In place of calculations or measurements, all entries below give a machine-learned model's estimate of what the named method would yield. Some random noise has been added.

With the surrogate r2SCAN meta-GGA functional, the relaxed work of adhesion for Re (0001)/MoSi2 (001) with an amount of Mg equivalent to 0.59 ML between film and substrate (remark: not checked against measurements) works out to 2.05 J/m².
[surrogate r2SCAN+rVV10] The work of separation after relaxation for TiAl (101) deposited over O at 5.9 atoms per nm² on TaN-terminated Ta2N (11-21) (remark: this method has passed no lab check, and failed one on pairs that react) is about 2.4 J/m².
Applied to an overlayer of Ag (111) on RuO2 (101) with a sheet density of 8.2e14 Cl atoms per cm² at the buried interface (remark: this method has passed no lab check, and failed one on pairs that react), surrogate r2SCAN+rVV10 gives the interfacial work of separation (both surfaces relaxed, impurity retained by the one that binds it more strongly) as 0.97 J/m².
Entry for ThO2 (111) coated with Ba (110), with O at a dose of 6.6e14 cm^-2 at the boundary (remark: this method failed a lab check: a work of adhesion's change between two substrates): surrogate r2SCAN+rVV10 work of separation = 0.6 J/m².
